Ca2As6O11 (space group P1) was studied in ML-DFT-HSE06, where its electronic contribution to the polarizability equals 32 Å³ per formula unit. Within ML-DFT-r2SCAN, CsZn2(BO3)Cl2 (space group No. 155) is found to have an electronic contribution to the polarizability of 16 Å³ per formula unit. Within ML-DFT-HSE06, YVO4 (space group I41/amd) is found to have an electronic contribution to the polarizability of 9 Å³ per formula unit. Cs12VP3O16 (space group P4bm) was studied in ML-DFT-r2SCAN, where its electronic contribution to the polarizability equals 60 Å³ per formula unit. LiSbF4 (space group P213) was studied in ML-DFT-HSE06, where its electronic contribution to the polarizability equals 6.2 Å³ per formula unit. Rb$_3$Sr$_4$Ti$_3$Cd$_5$As$_{10}$ (space group P2$_1$) was studied in ML-DFT-r2SCAN, where its electronic contribution to the polarizability equals 77 Å³ per formula unit. Within ML-DFT-r2SCAN, SmY$_2$O$_4$I (space group I-4m2) is found to have an electronic contribution to the polarizability of 19 Å³ per formula unit. Within ML-DFT-HSE06, Sr2GeF8 (space group C2/m) is found to have an electronic contribution to the polarizability of 10 Å³ per formula unit. Ga$_9$Al$_3$O$_{17}$ (space group R3m) was studied in ML-DFT-HSE06, where its electronic contribution to the polarizability equals 32 Å³ per formula unit. Y$_2$GeO$_5$ (space group P2$_1$/c) was studied in ML-r2SCAN and HSE06, where its electronic contribution to the polarizability equals 11 Å³ per formula unit. Within ML-DFT-HSE06, Sr2GdTaO6 (space group Fm-3m) is found to have an electronic contribution to the polarizability of 17 Å³ per formula unit. Within ML-r2SCAN+U and HSE06, CsCrFeMo$_2$O$_9$ (space group P-1) is found to have an electronic contribution to the polarizability of 26 Å³ per formula unit.